Within ML-r²SCAN+rVV10, monolayer SnO on VSe2 is found to have a unrelaxed work of separation of 0.24 J/m². monolayer WS2 on Cu(110) was studied in ML-r²SCAN+rVV10, where its unrelaxed work of separation equals 0.97 J/m².